Surrogate-model predictions

formula & space group & case & method & result \\
\hline
3C-SiC & F-43m & Zn on the Si sublattice paired with the S-on-Si substitution at nearest-neighbour distance & ML-HSE06 & charge-conserving binding energy for S_Si(+2) + Zn_Si(-1) → S_Si–Zn_Si(+1) 1.3 eV \\
bixbyite Y2O3 & - & nearest-neighbor pair of interstitial H and Cl on the O site & surrogate HSE06 & binding energy of the -2 complex -0.02 eV \\
MgO & Fm-3m & P on Mg's site next to interstitial vanadium (V, which isn't a vacancy) & surrogate hybrid DFT (HSE06) & complex binding energy (P_Mg⁺³ + vanadium_i⁺³ -> (P_Mg-vanadium_i)⁺⁶, energy cost of separating the pair) -2.22 eV \\
InGaZnO4 & P2/m & nearest-neighbour pair of Sr on the In sublattice and Al occupying one Zn site, an ordered alloy & surrogate HSE06 & E_B (neutral) 2.91 eV \\
c-In2O3 & - & C on In's site next to C on O's site & surrogate HSE06 & binding energy (Fermi level at the conduction band's bottom) 3.28 eV \\
monoclinic Ga2O3 & - & nearest-neighbor pair of a Li atom at an interstitial site and interstitial C & surrogate HSE06 & energy released by the reaction C_i(+1) + Li_i(+1) → C_i–Li_i(+2) -0.24 eV \\
α-Al2O3 & - & Mn on Al's site next to N on O's site & ML-predicted HSE06 & fixed-charge binding energy for Mn_Al(-1) + N_O(-1) → Mn_Al–N_O(-2) -0.65 eV \\
cubic GaP & - & Al_Ga-Be_Ga pair & surrogate HSE06 & binding energy of the neutral pair 0.01 eV \\
hafnon, HfSiO4 & - & substitutional Mg on the Si site in the first coordination shell of one Y atom in place of a host Si atom & ML-predicted HSE06 & pair binding energy at total charge -2 0.05 eV \\
fluorite CaF2 & - & complex of C in place of one F atom and Ti replacing a Ca atom & surrogate HSE06 & complex binding energy for total charge +7 -1.7 eV \\
baddeleyite-type HfO2 & - & As at a Hf site paired with an extra, interstitial O atom & estimated HSE06 & binding energy for As_Hf(+1) + O_i(+2) → As_Hf–O_i(+3) -0.05 eV \\
bulk hexagonal BN & - & Br on N's site next to O on N's site & ML-predicted HSE06 & binding energy (positive if they attract) (Br_N(0) + O_N(+1) → Br_N–O_N(+1)) 0.47 eV \\
zinc-blende ZnS & - & nearest-neighbour pair of substitutional P on the S site and K at an interstitial site & ML-estimated HSE06 & complex binding energy, P_S(+1) + K_i(+1) → P_S–K_i(+2) -0.08 eV \\
alpha-Ge & - & complex of Zn at a Ge site and a H interstitial & ML-HSE06 & fixed-charge binding energy (q = -1) 1.1 eV \\
rutile GeO2 & P42/mnm & nearest-neighbor pair of interstitial Cl and a Cu atom occupying a Ge site & ML-estimated HSE06 & charge-conserving binding energy for Cu_Ge(-3) + Cl_i(+1) → Cu_Ge–Cl_i(-2) 2.32 eV \\
zinc-blende GaSb & F-43m & complex of Cu on the Ga site and Se at a Sb site & ML-HSE06 & charge-neutral pair binding energy 1.23 eV \\
anatase (TiO2) & - & Co_i interstitial beside a silicon atom occupying an oxygen site & ML-predicted HSE06 & binding energy (positive if they attract) (Si_O(+4) + Co_i(+2) → Si_O–Co_i(+6)) -0.53 eV \\
hexagonal La2O3 & - & Al occupying one La site in the first coordination shell of Sb at a site normally held by La & ML-estimated HSE06 & energy gain upon Al_La(-1) + Sb_La(-2) → Al_La–Sb_La(-3) 0.19 eV \\
monoclinic ZrO2 & P21/c & magnesium atom occupying a zirconium site beside substitutional lithium on the zirconium sublattice & ML-HSE06 & binding energy for all-neutral constituents 1.13 eV \\
Hf0.5Zr0.5O2 in hafnia's polar orthorhombic form, with Hf and Zr in alternate (001) planes & - & La_Zr-Sc_Hf pair & ML-predicted HSE06 & binding energy (positive if they attract) (between neutral defects) 0.98 eV \\
litharge-type SnO & - & 1NN complex of K on the Sn sublattice with interstitial Li & ML-HSE06 & charge-conserving binding energy for K_Sn(-1) + Li_i(+1) → K_Sn–Li_i(0) 0.37 eV \\
zinc-blende BAs & - & one Li atom in place of a host B atom directly beside the Mn-on-B substitution & ML-estimated HSE06 & defect-pair binding energy for Li_B(0) + Mn_B(0) + h⁺ → Li_B–Mn_B(+1) 0.48 eV \\
bixbyite Sc2O3 & - & substitutional Mg on the Sc site as a nearest neighbour of a single O vacancy & ML-estimated HSE06 & reaction energy gain for Mg_Sc(-1) + v_O(0) → Mg_Sc–v_O(-1) 0.01 eV \\
wurtzite GaN & - & 1NN complex of Al on the Ga sublattice with O at an interstitial site & ML-estimated HSE06 & energy gain upon Al_Ga(0) + O_i(-2) → Al_Ga–O_i(-2) 0.28 eV \\
zinc-blende GaAs & - & substitutional Si on the As site next to an extra N atom between lattice sites & ML-HSE06 & neutral-state association energy 1.34 eV \\
zinc-blende InP & - & Ag_In-As_In pair & surrogate HSE06 & binding energy (Fermi level at mid-gap) 1.18 eV \\
antiferrodistortive SrTiO3 & - & O substituting for Sr and one S atom in place of a host O atom side by side & surrogate HSE06 & neutral complex dissociation energy 1.41 eV \\
bulk 2H-WS2 & - & Ga occupying one W site with Ti on the W sublattice as its nearest neighbour & ML-estimated HSE06 & binding energy (positive if they attract) (Ga_W(0) + Ti_W(0) → Ga_W–Ti_W(0)) 0.2 eV \\
ZnTe & F-43m & K on Zn's site next to Mo on Zn's site & ML-predicted HSE06 & binding energy of the -1 complex 0.11 eV \\
Cu2O & Pn-3m & Na on Cu's site next to interstitial vanadium (V, which isn't a vacancy) & ML-HSE06 & binding energy (positive if they attract) (Na_Cu(0) + vanadium_i(+2) → Na_Cu–vanadium_i(+2)) 0.26 eV \\
diamond & - & first-neighbour pair formed by the Cu_i defect and the Ge-on-C substitution & ML-HSE06 & pair binding energy at total charge +1 -0.01 eV \\
zinc-blende ZnSe & - & Ca on Zn's site next to interstitial N & ML-estimated HSE06 & binding energy (positive if they attract) (Ca_Zn(0) + N_i(-1) → Ca_Zn–N_i(-1)) 0.29 eV \\